Machine-learning estimates, not calculations

1. cubic ZnS(110)/α-SrTa2O6(100): ML-r2SCAN+rVV10 work of separation 0.99 J/m²
2. α2-Ti3Al(10-10)/monoclinic Nb6C5(11-1): ML-r2SCAN+rVV10 work of separation 4.26 J/m²
3. orthorhombic BaBr2(100)/monoclinic TaON(100): ML-r2SCAN+rVV10 work of separation 0.95 J/m²
4. Cu(111) on orthorhombic perovskite-structured LaGaO3(010): ML-r2SCAN+rVV10 (remark: this method failed a lab check: a work of adhesion's change between two substrates) work of separation 1.96 J/m²
5. orthorhombic NiSi(111)/rhombohedral CaGa2As2(10-14): ML-r2SCAN+rVV10 (remark: this method failed a lab check: work of separation) work of separation 1.73 J/m²
6. Fm-3m TiN(100) on P-4m2 InGaP2(100) [zincblende (110)]: ML-r2SCAN+rVV10 (remark: this method failed a lab check: work of separation) work of separation 0.89 J/m²
7. cubic ZrRu(100)/cubic SiGe(110): ML-r2SCAN+rVV10 (remark: this method failed a lab check: work of separation) work of separation 4.43 J/m²
8. I41/amd SrCu2O2(100) on R-3m B6O(01-12): ML-r2SCAN+rVV10 work of separation 2.38 J/m²
9. cubic FeCo(110)/cubic Laves phase ScNi2(100): ML-r2SCAN+rVV10 work of separation 4 J/m²
10. L21 Co2FeAl(111)/orthorhombic Pt2Ge3(100): ML-r2SCAN+rVV10 work of separation 3.81 J/m²
11. α-MoGe2(001)/orthorhombic Pd7Se4(110): ML-r2SCAN+rVV10 work of separation 2.8 J/m²
12. pyrochlore Bi2Ru2O7(111)/trigonal CaMg2As2(0001): ML-r2SCAN+rVV10 (remark: this method failed a lab check: work of separation) work of separation 1.75 J/m²
13. CsCl-type PrCd(110)/cubic SrCl2(110): ML-r2SCAN+rVV10 (remark: this method failed a lab check: work of separation) work of separation 0.59 J/m²
14. La(001) on C(110) (diamond structure): ML-r2SCAN+rVV10 (remark: this method failed its lab check) work of separation 3.76 J/m²
15. ε-ZnO2H2(010)/rhombohedral CaCN2(11-20): ML-r2SCAN+rVV10 work of separation 1.06 J/m²
16. Ga(010) on SrO-ended cubic perovskite-structured SrTiO3(001): ML-r2SCAN+rVV10 (remark: this method failed a lab check: a work of adhesion's change between two substrates) work of separation 0.67 J/m²